V3Ga3Fe3Ge5 (P-3m1)
functional: ML-PBEsol
magnetic moment per atom: 0.001 μB/atom